A fitted model's guesses for possibly hypothetical materials (not first-principles results)

Crystal	Symmetry	Theory	Result
intermetallic In₈RhGa₂	#12	ML-r2SCAN	net moment 0.000 μB/atom
Pd2In	I4/mmm	ML-r2SCAN	permittivity at 633 nm (ε1) -7.9
YRhBO	P4/nmm	ML-r2SCAN	width of hyperbolic range 0.367 eV
Hg2FeGeS4	I-42m	ML-r2SCAN	largest atomic moment 3.28 μB
intermetallic Sc₅Rh₆In	#71	ML-r2SCAN	longitudinal sound speed 5.56 km/s
C20H16S2	Fm-3m	ML-r²SCAN+rVV10	estimated least direct gap 3.11 eV
rubidium barium neptunium oxide (Rb₃Ba₂NpO₆)	#12	ML-r²SCAN+rVV10	largest spin moment within a sphere 1.80 μB
intermetallic Ca₂CuSn₂	#12	ML-r2SCAN	interband ε2 (5 eV) 6.01